Estimates for ideal, clean interfaces

We ran surrogate r2SCAN+rVV10 on a film of Hf(0001) on PbF2(111) (remark: this method failed a lab check: a work of adhesion's change between two substrates) and found that its separation work is 2.48 J/m². When orthorhombic SrNbO3(010) on cubic MgAu(111) is calculated with surrogate r2SCAN+rVV10, the ideal work of separation (W_sep) is 1.7 J/m². We ran surrogate r2SCAN+rVV10 on cubic PtSn2(110) on fcc Pb(111) and found that its ideal work of separation (W_sep) is 1.12 J/m². When Im-3m W(111) on P4/mbm Hf3Si2(111) is calculated with surrogate r2SCAN+rVV10, the ideal work of separation (W_sep) is 4.56 J/m². We ran surrogate r2SCAN+rVV10 on α-Ti3SiC2(0001) on Td-WTe2(001) and found that its ideal work of separation (W_sep) is 2.16 J/m². We ran surrogate r2SCAN+rVV10 on cubic K2Se(111) on cubic ZrO2(111) and found that its ideal work of separation (W_sep) is 0.3 J/m². We ran surrogate r2SCAN+rVV10 on cubic Li2Se(110) on cubic InP(100) and found that its ideal work of separation (W_sep) is 0.65 J/m². We ran surrogate r2SCAN+rVV10 on a film of La(001) on MoSi-terminated Mo3Si(001) (remark: this method has passed no lab check, and failed one on pairs that react) and found that its separation work is 2.93 J/m². When orthorhombic SrRuO3(010) on monoclinic Cu2SnS3(010) is calculated with surrogate r2SCAN+rVV10 (remark: this method failed a lab check: work of separation), the ideal work of separation (W_sep) is 1.15 J/m². When Fm-3m TbAs(100) on Fd-3m ScNi2(111) is calculated with surrogate r2SCAN+rVV10, the ideal work of separation (W_sep) is 2.36 J/m². We ran surrogate r2SCAN+rVV10 on rhombohedral GeSb2Te4(0001) on rhombohedral ZnGeO3(0001) and found that its ideal work of separation (W_sep) is 0.43 J/m². We ran surrogate r2SCAN+rVV10 on monoclinic MoO2(010) on B2 PrMg(100) and found that its ideal work of separation (W_sep) is 3.43 J/m².